tetragonal Ca11Re4O24 (space group #80) / ML-r2SCAN (remark: without LO-TO splitting) / maximum zone-center phonon frequency (no LO-TO splitting) 867 cm-1
amorphous Al50Ni50 oxide / ML-r²SCAN+rVV10 (remark: a learned potential made the glass) / elastic modulus 132 GPa
NiSi2(110)/single-layer MoTe2 / ML-r²SCAN+rVV10 with HSE06 band edges (remark: this method failed a lab check) / Schottky barrier Φn 0.81 eV
orthorhombic NaP3 (space group #20) / ML-r2SCAN (remark: without LO-TO splitting) / maximum zone-center phonon frequency (no LO-TO splitting) 484 cm-1